Estimates from a network trained on simulations for possibly hypothetical materials (not calculations):

Calculations on monoclinic Pd3Rh4Zn2 in No. 12 with ML-DFT (r2SCAN) yield an interband ε2 at 1 eV of 72. With ML-DFT (r2SCAN), we obtain for YbGa4Si2 in I4cm an interband ε2 at 1 eV of 46. Calculations on cubic WNi4Al in No. 216 with ML-DFT (r2SCAN) yield an interband ε2 at 1 eV of 48. With ML-DFT (r2SCAN), we obtain for MnTa3V8N6 in Cm an interband ε2 at 1 eV of 40. With ML-DFT (r2SCAN), we obtain for monoclinic NiCr2Zn4 in No. 12 an interband ε2 at 1 eV of 34. With ML-DFT (r2SCAN), we obtain for Pd6AlSn2 in P42/mnm an interband ε2 at 1 eV of 20. Calculations on tetragonal Sr2Pd4AsP3 in No. 115 with ML-DFT (r2SCAN) yield an interband ε2 at 1 eV of 32. With ML-DFT (r2SCAN), we obtain for cubic Ti2VRu2Pb in No. 225 an interband ε2 at 1 eV of 25.